Calculated results with some random noise added

| compound | system | functional | binding energy associated with Sc_Hf(0) + Sn_Hf(0) → Sc_Hf–Sn_Hf(0) [eV] |
|---|---|---|---|
| monoclinic HfO2 | nearest-neighbor pair of substitutional tin on the hafnium sublattice and a Sc_Hf substitution | approximate HSE06 | -0.3 |